Crystal, Symmetry, System, Functional, Electron work function [eV]
intermetallic Mg2MoPt2, P4/mbm, (221) facet, ML-r2SCAN, 4.13
intermetallic Ca5Ga2, R-3m, (01-12) facet, ML-r2SCAN, 2.63